ML-hybrid DFT (HSE06) predicts that CsClF<sub>8</sub> [No. 129] has an estimated energy band gap of 4.3 eV.

ML-hybrid DFT (HSE06) predicts that CsLiHgSe2 [I-4m2] has an estimated energy band gap of 1.6 eV.

ML-hybrid DFT (HSE06) gives LaCuAsP [No. 139] an estimated energy band gap of 0.0 eV.

ML-hybrid DFT (HSE06) predicts that Ba<sub>2</sub>Sr<sub>6</sub>Ca [No. 162] has an estimated energy band gap of 0.0 eV.

ML-hybrid DFT (HSE06) predicts that LiSbTe<sub>2</sub> [No. 166] has an estimated energy band gap of 1.1 eV.

an ML model of an optimally tuned hybrid with spin-orbit coupling gives LaSc<sub>2</sub>GaSiO<sub>8</sub> [No. 2] an estimated energy band gap of 7.1 eV.

ML-hybrid DFT (HSE06) predicts that Li2(O2)F4 [C2/m] has an estimated energy band gap of 3.5 eV.

ML-PBE0 gives CsReO<sub>4</sub> [No. 216] an estimated energy band gap of 7.0 eV.

ML-hybrid DFT (HSE06) predicts that Br<sub>2</sub>YNpSe<sub>4</sub> [No. 10] has an estimated energy band gap of 1.4 eV.

ML-hybrid DFT (HSE06) gives K<sub>6</sub>Th<sub>20</sub>Sb<sub>9</sub>Pd<sub>5</sub> [No. 36] an estimated energy band gap of 0.0 eV.

ML-evGW0 gives BAsO4 [I41/amd] an estimated energy band gap of 7.3 eV.

ML-hybrid DFT (HSE06) gives SrSeSN<sub>2</sub> [No. 144] an estimated energy band gap of 3.1 eV.

ML-evGW0 gives CsCa<sub>2</sub>NH<sub>2</sub> [No. 164] an estimated energy band gap of 2.9 eV.

ML-hybrid DFT (HSE06) gives BeZr2O5 [Cmcm] an estimated energy band gap of 5.8 eV.

ML-hybrid DFT (HSE06) predicts that CaBiLiSe<sub>2</sub>S [No. 63] has an estimated energy band gap of 1.9 eV.

ML-hybrid DFT (HSE06) gives Mn<sub>6</sub>OF<sub>11</sub> [No. 38] an estimated energy band gap of 1.3 eV.

ML-hybrid DFT (HSE06) gives K2Na2CoNiF8 [P-1] an estimated energy band gap of 4.9 eV.

ML-hybrid DFT (HSE06) predicts that Ag<sub>4</sub>Cr<sub>3</sub>VO<sub>8</sub> [No. 10] has an estimated energy band gap of 2.1 eV.

ML-hybrid DFT (HSE06) gives Na2Sr3O7·H2O [P21/c] an estimated energy band gap of 4.7 eV.

ML-hybrid DFT (HSE06) gives Lu<sub>6</sub>NpTa<sub>3</sub>Bi<sub>6</sub>O<sub>28</sub> [No. 113] an estimated energy band gap of 2.5 eV.

ML-hybrid DFT (HSE06) gives Rb<sub>3</sub>YbPa<sub>2</sub>O<sub>8</sub> [No. 164] an estimated energy band gap of 4.4 eV.

ML-hybrid DFT (HSE06) gives CaHCl3 [P21/m] an estimated energy band gap of 6.8 eV.

ML-hybrid DFT (HSE06) gives Zr<sub>3</sub>Hg<sub>9</sub>Te<sub>4</sub>Se<sub>2</sub>F<sub>18</sub> [No. 4] an estimated energy band gap of 3.0 eV.

ML-hybrid DFT (HSE06) predicts that Sr21Y2O24 [P2/m] has an estimated energy band gap of 4.8 eV.

ML-HSE06+D3 gives the cesium lithium gallium phosphide Cs₂LiGaP₂ [Pmma] an estimated energy band gap of 1.6 eV.

ML-hybrid DFT (HSE06) gives C<sub>16</sub>Rb<sub>14</sub>N<sub>2</sub>O [No. 11] an estimated energy band gap of 2.3 eV.

ML-hybrid DFT (HSE06) predicts that CuGaTeO<sub>6</sub> [No. 102] has an estimated energy band gap of 2.1 eV.

ML-hybrid DFT (HSE06) predicts that Co<sub>2</sub>PSe<sub>6</sub> [No. 12] has an estimated energy band gap of 0.0 eV.

ML-hybrid DFT (HSE06) gives CoFeSe<sub>3</sub> [No. 161] an estimated energy band gap of 0.0 eV.

ML-hybrid DFT (HSE06) predicts that Rb2Bi(ClO4)5 [P-1] has an estimated energy band gap of 6.0 eV.

ML-hybrid DFT (HSE06) gives La<sub>5</sub>Sb<sub>2</sub>AsP<sub>2</sub>Rh [No. 107] an estimated energy band gap of 0.0 eV.

ML-hybrid DFT (HSE06) predicts that Nb<sub>2</sub>MoSe<sub>2</sub>S<sub>4</sub> [No. 8] has an estimated energy band gap of 0.0 eV.